Surrogate-model predictions

{"compound": "Pnma Cr₃C₂(101)/P6₃/mmc InGaO₃(112̄0) stack", "method": "estimated r2SCAN+rVV10", "remark": "this method failed a lab check: work of separation", "work of separation [J/m²]": 2.7}
{"compound": "Fm3̄m Li₂Te(110)/F4̄3m GaAs(110) stack", "method": "estimated r2SCAN+rVV10", "work of separation [J/m²]": 0.4}